Machine-learning estimates, not calculations

At the ML-predicted hybrid DFT (HSE06) level, a pair made of Y at the Si position and Sc at the Si position in alpha-quartz silica (P3221, No. 154) (remark: shallow levels aren't counted) shows an ε(2+/+) − E_v of 0.16 eV. At the ML-estimated hybrid DFT (HSE06) level, a pair made of Na in an interstitial position and Y at the Zr position in monoclinic zirconium dioxide (remark: shallow levels aren't counted) shows an ε(+/0) − E_v of 0.36 eV. According to ML-hybrid DFT (HSE06), a pair made of Ti at the Hf position and Nb at the Hf position in baddeleyite-type hafnia has a pairing energy for Nb_Hf^{×} + Ti_Hf′ -> (Nb_Hf-Ti_Hf)′ (energy released on pairing) of 0.09 eV. At the ML-estimated hybrid DFT (HSE06) level, a pair made of N in an interstitial position and substitutional Be in diamond cubic silicon shows a pairing energy for neutral pair from neutral constituents (energy released on pairing) of 2.24 eV. At the ML-predicted hybrid DFT (HSE06) level, a pair made of interstitial O and C at the O position in alpha-aluminum oxide (R-3c, No. 167) (remark: shallow levels aren't counted) shows an ε(2-/4-) − E_v of 5.59 eV. At the ML-predicted hybrid DFT (HSE06) level, a pair made of Ta at the Ga position and La at the Ga position in hexagonal gallium nitride (remark: shallow levels aren't counted) shows an ε(+/0) − E_v of 2.97 eV. According to estimated hybrid DFT (HSE06), a pair made of S at the C position and S at the C position in zinc-blende silicon carbide (remark: shallow levels aren't counted) has an E_c − ε(3+/2+) of 0.43 eV. According to ML-hybrid DFT (HSE06), O on Ga's site next to Ti on Ga's site in β-Ga2O3 (C2/m) (remark: shallow levels aren't counted) has an ε(2+/+) − E_v of 2.09 eV. According to ML-hybrid DFT (HSE06), In on B's site next to Sn on B's site in h-BN (P63/mmc) has a pairing energy for In_B^{×} + Sn_B^{•} -> (In_B-Sn_B)^{•} (energy released on pairing) of -0.08 eV. According to estimated hybrid DFT (HSE06), a pair made of W at the Ti position and Mo at the Ti position in anatase (titanium dioxide) (remark: shallow levels aren't counted) has an ε(+/0) − E_v of 3.6 eV.